Surrogate-model predictions for real and hypothetical materials (not calculations)

(10-17)-oriented CeHfN2 surface in R-3m by an ML model of the study of adsorption in HSE06+D4 (starting from r2SCAN's structures) → ΔE_Cl* (HSE06+D4) -3.08 eV
(110)-oriented CsCeNb2O7 surface in P4/mmm by an ML model of the study of adsorption in HSE06 (starting from r2SCAN's structures) → OH adsorption energy (HSE06) -0.31 eV
(010)-oriented CaZnGeO4 surface in Cmcm by an ML model of the study of adsorption in HSE06+D4 (starting from r2SCAN's structures) → ΔE_F* (HSE06+D4) 1.24 eV
(110)-oriented NiSc2O4 surface in Imma by an ML model of the study of adsorption in HSE06 (starting from r2SCAN's structures) → CH3 adsorption energy (HSE06) 0.73 eV
(21-30)-oriented Ba12SrAl13Ag8 surface in P3m1 by ML-RPBE → ΔE_ads(COOH) at the RPBE level -1.61 eV
WPd6Pt2 in C2/m, (44-1) surface by ML-BEEF-vdW, on RPBE's structures → BEEF-vdW hydrogen adsorption energy E_ads -0.45 eV
(0001)-oriented WNi4Al3 surface in R-3m by ML-RPBE → oxygen adsorption energy calculated with the RPBE functional -0.63 eV
(001)-oriented BaZnO surface in P4/mmm by an ML model of the study of adsorption in HSE06+D4 (starting from r2SCAN's structures) → ΔE_H* (HSE06+D4) -0.18 eV
(001)-oriented Pt2GeAsSe2 surface in P2_1 by ML-DFT-r2SCAN → energy of hydrogen adsorption with the regularized-restored SCAN (r²SCAN) functional -0.24 eV
Rh4GeAs in P42nm, (110) surface by ML-DFT-r2SCAN → energy of sulfur adsorption with the regularized-restored SCAN (r²SCAN) functional -1.73 eV
(100)-oriented Fe3Mo surface in P4/mmm by ML-DFT-r2SCAN → energy of hydrogen adsorption with the regularized-restored SCAN (r²SCAN) functional -0.81 eV
(100)-oriented ReAuSi surface in Pm by ML-RPBE → carbon adsorption energy calculated with the RPBE functional 3.45 eV
(021)-oriented PdAu2Bi surface in Pmmn by ML-RPBE → ΔE_ads(CO) at the RPBE level -0.67 eV
(100)-oriented AuP surface in Cmc2_1 by ML-RPBE → chlorine adsorption energy calculated with the RPBE functional -0.23 eV
(11-21)-oriented Hf3PdAu2Al3 surface in P-62m by an ML model of the study of adsorption in HSE06+D4 (starting from r2SCAN's structures) → ΔE_O* (HSE06+D4) -2.97 eV
(112)-oriented Al4GeTe surface in P4/nmm by ML-RPBE → hydrogen adsorption energy calculated with the RPBE functional -0.14 eV